Properties predicted by machine learning for real and hypothetical materials

Within ML-r2SCAN+rVV10, orthorhombic Pb5H9GdCl2O8 (space group C222_1, #20) is found to have an energy separation to the next valence band of the same spin of 0.064 eV.